Values estimated by a neural network for known or invented materials (not calculations).

| crystal | symmetry | functional | total infrared intensity [km/mol] |
|---|---|---|---|
| GdZn₂InGa₂Se₈ | P2₁2₁2₁ | ML-r2SCAN | 2831 |
| Ba2MnBiP | P21/m | ML-r2SCAN+rVV10 and r2SCAN | 1496 |
| Cs₃Fe₆GeS₆O₃₀ | P2₁ | ML-r2SCAN+U and HSE06 | 29641 |
| Sr₇Ge₂Te₃ | C2/m | ML-r2SCAN+rVV10 and r2SCAN | 2584 |
| Ag₃P₁₁ (silver phosphide) | Cm | ML-r2SCAN | 368 |
| NaHf₃F₁₄ (sodium hafnium fluoride) | Fmmm | ML-PBEsol+U | 5641 |
| Sr₄PbS₅ (strontium lead sulfide) | I4 | ML-r2SCAN+rVV10 and r2SCAN | 4096 |
| Gd₃Al₅O₁₂ garnet | - | ML-r2SCAN and HSE06 | 15664 |
| ThCuS2 | P21/c | ML-r2SCAN and HSE06 | 1594 |
| sodium bismuth tungstate (NaBiW₂O₈) | C2/c | ML-r2SCAN and HSE06 | 14150 |
| Cs2AgNbS4 | Fddd | ML-r2SCAN+rVV10 and r2SCAN | 1227 |
| Sr₄Rh₂ZrO₉ (strontium rhodium zirconium oxide) | P321 | ML-r2SCAN | 10560 |